# Neural-network predictions (not simulated directly)

Within an ML model of a dielectric-dependent hybrid + SOC, the BaZr0.5Sn0.5O3/Ba0.5Sr0.5ZrO3 interface grown on SmScO3(001) (remark: this method failed a lab check) is found to have a CBO (second layer relative to the first layer) of -1.08 eV.
the SrSnO3/PbSn0.5Ti0.5O3 interface grown on Ba0.5Pb0.5TiO3(001) was studied in an ML model of a dielectric-dependent hybrid + SOC (remark: this method failed a lab check), where its CBO (second layer relative to the first layer) equals 0.14 eV.
SrSnO3/K0.5Ag0.5NbO3 on SrTiO3(001) was studied in an ML model of a dielectric-dependent hybrid + SOC (remark: this method failed a lab check), where its CBO (second layer relative to the first layer) equals -1.02 eV.
Within an ML model of a dielectric-dependent hybrid + SOC, the β-Al0.75Ga1.25O3/β-AlGaO3 interface grown on β-Al0.75In0.5Ga0.75O3(−201) (remark: this method failed a lab check) is found to have a CBO (second layer relative to the first layer) of 0.25 eV.